Surrogate-model predictions

- W(110) [Im-3m] deposited on hexagonal Hf5Al3N(10-10): surrogate r2SCAN+rVV10 work of interfacial separation 5.06 J m⁻²
- hexagonal Sr(10-11) deposited on cubic ScSb(100): surrogate r2SCAN+rVV10 work of interfacial separation 1.16 J m⁻²
- tetragonal Nb5Ge3(110) deposited on tetragonal AlInAs2(112) [zincblende (110)]: surrogate r2SCAN+rVV10 (remark: this method failed a lab check: work of separation) work of interfacial separation 2.17 J m⁻²
- orthorhombic Bi2SiO5(100) deposited on monoclinic ScAl3N4(010) [wurtzite (11-20)]: surrogate r2SCAN+rVV10 work of interfacial separation 3.05 J m⁻²
- orthorhombic KCuO2(010) deposited on hexagonal BeO(10-10): surrogate r2SCAN+rVV10 work of interfacial separation 0.41 J m⁻²
- tetragonal ZnGa2Se4(100) deposited on tetragonal CaGeN2(001): surrogate r2SCAN+rVV10 work of interfacial separation 1.31 J m⁻²
- hexagonal Ti(10-11) deposited on rhombohedral Sr3P2O8(01-12): surrogate r2SCAN+rVV10 (remark: this method failed a lab check: work of separation) work of interfacial separation 1.53 J m⁻²
- hexagonal Nb2GaC(0001) deposited on cubic NaCl(100): surrogate r2SCAN+rVV10 (remark: this method failed a lab check: work of separation) work of interfacial separation 0.42 J m⁻²
- film of Rh(111) on NaTaO3(001): surrogate r2SCAN+rVV10 (remark: this method failed a lab check: a work of adhesion's change between two substrates) work of separation (WoS) 1.11 J m⁻²
- TiO2(101) [I41/amd] deposited on cubic BP(110): surrogate r2SCAN+rVV10 work of interfacial separation 0.92 J m⁻²
- Pnma MoGe2(001) on I4/mmm TiGa3(112): surrogate r2SCAN+rVV10 work of interfacial separation 2.93 J m⁻²
- cubic Al(111) deposited on cubic HfC(100): surrogate r2SCAN+rVV10 work of interfacial separation 2.26 J m⁻²
- C2/c LaNbO4(22-1) on I4/mmm Sr4As2O(110): surrogate r2SCAN+rVV10 work of interfacial separation 0.75 J m⁻²
- cubic Pd(110) deposited on tetragonal AgAlSe2(101): surrogate r2SCAN+rVV10 (remark: this method failed a lab check: work of separation) work of interfacial separation 2.16 J m⁻²
- cubic DyH2(111) deposited on cubic Mo(100): surrogate r2SCAN+rVV10 work of interfacial separation 2.81 J m⁻²
- hexagonal Ti2AlC(0001) deposited on W(100) [Im-3m]: surrogate r2SCAN+rVV10 work of interfacial separation 4.76 J m⁻²
- hexagonal MoP(0001) deposited on cubic LaBi(100): surrogate r2SCAN+rVV10 work of interfacial separation 2.43 J m⁻²
- monoclinic MoTe2(001) deposited on tetragonal In(101): surrogate r2SCAN+rVV10 work of interfacial separation 0.53 J m⁻²
- cubic Mo3Ge(111) deposited on hexagonal Zr(0001): surrogate r2SCAN+rVV10 work of interfacial separation 4.36 J m⁻²
- cubic TbAs(100) deposited on tetragonal BaTiO3(100): surrogate r2SCAN+rVV10 (remark: this method failed a lab check: work of separation) work of interfacial separation 2.12 J m⁻²
- tetragonal CuAlS2(101) deposited on orthorhombic K2PtS2(011): surrogate r2SCAN+rVV10 work of interfacial separation 0.57 J m⁻²
- hexagonal ScTe(10-10) deposited on cubic Fe3Si(111): surrogate r2SCAN+rVV10 work of interfacial separation 1.54 J m⁻²
- hexagonal Nb2GaC(0001) deposited on cubic PrCd(111): surrogate r2SCAN+rVV10 work of interfacial separation 2.91 J m⁻²
- tetragonal TaO2(110) deposited on tetragonal Nb4N5(100): surrogate r2SCAN+rVV10 work of interfacial separation 2.51 J m⁻²
- orthorhombic PdF4(100) deposited on cubic LiBr(100): surrogate r2SCAN+rVV10 work of interfacial separation 0.9 J m⁻²
- tetragonal TlInTe2(110) deposited on rhombohedral RbHoO2(10-11): surrogate r2SCAN+rVV10 work of interfacial separation 0.76 J m⁻²
- I4/mcm Ni2B(101) on I4/mmm Mn2Au(110): surrogate r2SCAN+rVV10 work of interfacial separation 3.28 J m⁻²
- tetragonal ZrSiS(001) deposited on cubic YAg(100): surrogate r2SCAN+rVV10 work of interfacial separation 2.53 J m⁻²
- tetragonal Mo2B(001) deposited on cubic ZrIr3(100): surrogate r2SCAN+rVV10 work of interfacial separation 6.76 J m⁻²
- cubic SrPd2(100) deposited on tetragonal Si3Ge(210) [diamond structure (310)]: surrogate r2SCAN+rVV10 (remark: this method failed a lab check: work of separation) work of interfacial separation 2.81 J m⁻²
- tetragonal TaNi2(001) deposited on rhombohedral LaCuO2(01-12): surrogate r2SCAN+rVV10 (remark: this method failed a lab check: work of separation) work of interfacial separation 1.94 J m⁻²
- Pm-3m SrTl(100) on Pm-3m ScPt3(100): surrogate r2SCAN+rVV10 work of interfacial separation 3.21 J m⁻²